The numbers that follow are not calculations or measurements: all are machine-learned estimates of what the specified method would give. Some random noise has been added.

Modelling Mg on Ge's site next to Zr on Ge's site in diamond-cubic Ge (Fd-3m) with surrogate HSE06, one finds that the binding energy (positive if they attract) (between neutral defects) is about 1.9 eV.
For the total complex binding energy (summed formation energies of the neutral constituents minus that of the neutral cluster) for the vacancy-centred ZnGaV cluster in Ge, the surrogate HSE06 value is 1.92 eV.
When a pair made of Al at an interstitial site and a Hf dopant on a Si site in zinc blende Si0.5Ge0.5 (chemically ordered alloy) is treated with surrogate HSE06, the binding energy (positive if they attract) (between neutral defects) is 2.9 eV.
The surrogate HSE06 data give the complex binding energy (neutral defects, isolated defects minus complex) for a pair made of a substitutional niobium impurity at the germanium site and a substitutional tantalum impurity at the germanium site in zincblende SiGe (modeled as an ordered alloy) as about 0.64 eV.
The E_bind (neutral defects, positive if bound) for a defect pair of a substitutional hafnium impurity and a fluorine interstitial (Hf_Ge–F_i) in diamond-cubic Ge, according to surrogate HSE06, is 2.2 eV.
Within surrogate HSE06, the interstitial detachment energy (cost of moving the added interstitial far from the cluster, all species neutral) for a dopant-vacancy complex of composition Mg2V in Si-I after capturing the Fe_i defect comes to about 2.2 eV.
In this work, the Eb for neutral pair from neutral constituents (positive if bound) for a pair made of a substitutional Nb dopant and C in an interstitial position in diamond-cubic Ge at the surrogate HSE06 level is 2.94 eV.
With surrogate HSE06, the total binding energy (energy released on assembling the neutral cluster from isolated neutral defects) for a complex of one vacancy and three B and one Ga on adjoining lattice sites in diamond-cubic Ge (Fd-3m) is about 0.47 eV.
Using surrogate HSE06, we find that the E<sub>b</sub> (neutral defects, isolated defects minus complex) for the (P<sub>Ge</sub> + Ti<sub>Ge</sub>) complex in diamond-cubic Ge is 1.5 eV.
What does surrogate HSE06 give for the neutral-interstitial binding energy of the W interstitial bound to a complex of one vacancy and four B on adjoining lattice sites in diamond cubic elemental silicon? 3.59 eV.
In surrogate HSE06, the capture energy (drop in energy on adding one neutral interstitial to the neutral cluster) associated with an extra C atom between lattice sites held at a vacancy whose nearest neighbours include one N in α-Ge is 3.97 eV.
What does surrogate HSE06 give for the capture energy (drop in energy on adding one neutral interstitial to the neutral cluster) of diamond-cubic germanium (Fd-3m) containing an extra Zr atom between lattice sites attached to a vacancy whose nearest neighbours include four Mg? about 1.4 eV.
Here the trapping energy (energy released when the neutral cluster binds one more neutral interstitial) for an extra Pd atom between lattice sites bound to a vacant site bordered by four C in substitutional positions in diamond-cubic Ge (Fd-3m) is given by surrogate HSE06 as 2.2 eV.
Surrogate HSE06 | a dopant-vacancy complex of composition B2N2V in diamond-cubic Ge (Fd3̄m, No. 227) (remark: all defects neutral) | total vacancy-dopant binding energy | 3.64 eV
For Hf on Si's site next to interstitial Mn in zinc-blende SiGe (F-43m, an ordered alloy), the pairing energy for neutral pair from neutral constituents (positive = bound) at the surrogate HSE06 level of theory is 1.2 eV.
